Approximate values from a learned model for known or invented materials

ML-r2SCAN run on Hf₂N₃(100) surface (P4̄m2) finished: electron work function = 3.63 eV